| compound | symmetry | system | theory | remark | result |
|---|---|---|---|---|---|
| MoIr/ZnTe (110) interface | - | - | ML-r2SCAN with HSE06 band edges | this method failed a lab check | electron barrier 1.00 eV |
| ScIr/Ge (111) interface | - | - | ML-r2SCAN | - | interface energy 0.59 J/m² |
| β-Al1.25In0.25Ga0.5O3/β-Ga1.75Al0.25O3 heterostructure, coherently strained to (010)-oriented β-Al0.5Ga1.5O3 | - | - | an ML model of a dielectric-dependent hybrid+SOC | this method failed a lab check | hole barrier from the first layer into the second -0.16 eV |
| V7Ta8BiO40 | #8 | - | ML-r2SCAN | - | shear modulus 46.5 GPa |
| La2Cu2AsSeO2 | P21 | - | ML-r2SCAN | - | estimated band gap 0.00 eV |
| CdScCsSe3 | #63 | - | ML-r2SCAN+rVV10 | - | hole mass 0.69 m_e |
| CdH2P2O7 (11-2) | #15 | - | ML-r2SCAN | - | ionization energy 7.98 eV |
| amorphous zirconium lutetium oxide (Lu/(Zr+Lu) = 0.26) | - | - | ML-r2SCAN+rVV10 | a learned potential made the glass | density 6.46 g/cm³ |
| AuRu5 | #65 | ruthenium–gold anti-site defect pair, charge: 0 | ML-r2SCAN | - | energy to exchange two nearby atoms -0.15 eV |
| Hf3Pb4SeO13 | #160 | - | ML-HSE06 | - | estimated band gap 2.64 eV |
| Hg0.0625Zn0.9375Se0.5Te0.5/InP on InP(001) | - | - | ML-HSE06+SOC | this method failed a lab check | hole barrier from the first layer into the second 0.18 eV |
| P impurity in Mo at T = 700 K | - | - | ML-r2SCAN | - | free energy of segregation to grain boundaries -1.78 eV |